These calculated values have been blurred a little, so none is exact.

For the metastable (3-/2-) CTL below the CBM for the Ta_Hf–Al_Hf pair in ordered Hf0.5Zr0.5O2 (Pc, monoclinic, ordered arrangement of the alloy atoms), the approximate hybrid DFT (HSE06) value is about -0.07 eV.
For the metastable (3-/2-) CTL below the CBM of the Y_Zr–Sr_Zr pair in monoclinic ZrO2, approximate hybrid DFT (HSE06) yields 3.85 eV.
The approximate hybrid DFT (HSE06) prediction for the metastable (-/0) CTL below the CBM of the H_i–C_O pair in monoclinic Ga2O3 is about 1.7 eV.
Property: metastable (3+/4+) CTL below the CBM; system: the N_O–C_O pair in bixbyite In2O3; approximate hybrid DFT (HSE06) value: 2.24 eV.
Within approximate hybrid DFT (HSE06), the metastable (-/0) CTL below the CBM for the Y_Zr–Y_Zr pair in monoclinic ZrO2 comes to about 4.08 eV.
Property: metastable (2+/3+) CTL below the CBM; system: the V_O–N_O pair in rutile GeO2; approximate hybrid DFT (HSE06) value: 3.68 eV.
We report the approximate hybrid DFT (HSE06) metastable (-/0) CTL below the CBM for H_i in Si2N2O (Cmc2_1, orthorhombic) as 4.0 eV.
Applied to the O_i–F_O pair in α-Al2O3 (remark: the host may rearrange around F_O–O_i(+1); F_O–O_i(0) has rearranged away from the named sites), approximate hybrid DFT (HSE06) gives the metastable (0/+) CTL below the CBM as about 4.40 eV.
Modelling the Sr_Hf–Al_Hf pair in polar orthorhombic HfO2 (Pca2_1, orthorhombic) with approximate hybrid DFT (HSE06), one finds that the metastable (+/2+) CTL below the CBM is 5.12 eV.
The approximate hybrid DFT (HSE06) functional places the metastable (-/0) CTL below the CBM for the F_i–Al_Ga pair in GaN (remark: Al_Ga–F_i can rearrange into a lower defect) at 2.38 eV.
Checked the approximate hybrid DFT (HSE06) metastable (0/+) CTL below the CBM for the V_S–Ag_Zn pair in zincblende ZnS and got about 1.4 eV.
Modelling the V_Ge–V_Ge pair in Ge (remark: v_Ge–v_Ge(0) may not be converged) with approximate hybrid DFT (HSE06), one finds that the metastable (-/0) CTL below the CBM is about 0.48 eV.
We consider the Mg_Hf–C_O pair in monoclinic HfO2 (P2_1/c, monoclinic), for which the approximate hybrid DFT (HSE06) metastable (2-/-) CTL below the CBM is about 2.20 eV.
If you need the metastable (3-/2-) CTL below the CBM for Hf on La's site next to interstitial O in hexagonal La2O3 (P-3m1) (remark: the host may rearrange around Hf_La–O_i(-3)), approximate hybrid DFT (HSE06) gives about 0.50 eV.
For the metastable (0/+) CTL below the CBM for C on O's site next to a vacancy of O in bixbyite In2O3 (Ia-3), the approximate hybrid DFT (HSE06) value is about 0.4 eV.
The approximate hybrid DFT (HSE06) result for the metastable (2+/3+) CTL below the CBM of the Mg_Hf–C_O pair in monoclinic HfO2 (P2_1/c, monoclinic) is 4.1 eV.
The short answer is that the approximate hybrid DFT (HSE06) metastable (2+/3+) CTL below the CBM for F on O's site next to S on O's site in monoclinic HfO2 (P21/c) (remark: a level of F_O–S_O may be missing) is about 3.45 eV.
Density functional theory with approximate hybrid DFT (HSE06) puts the metastable (2+/3+) CTL below the CBM for the Cl_O–C_O pair in beta-Ga2O3 (C2/m, monoclinic) at about 2.27 eV.
